Estimates, from a fitted model

# ML-estimated Debye temperature [K]
AlNiCe4 (F-43m) 170
Mo0.75W0.25S2 300
SmOTe 240
H4Sb2BrO2 190
LaCoPSe 320
K4Ta3InO11 400
Sm3Ru2O9 420
LaCa0.4Ba0.6NiO4 (I4/mmm) 380